Machine-learning estimates for materials that may not exist (not calculations).

[ML-HSE06+SOC] Al0.75Ga0.25As0.0625Sb0.9375/In0.625Al0.375As0.75Sb0.25 on GaSb(001) (remark: this method failed a lab check): electron barrier from the first layer into the second = -0.88 eV
[ML-r²SCAN] orthorhombic TlZnNpS3 in #63: hole mass = 4.2 m_e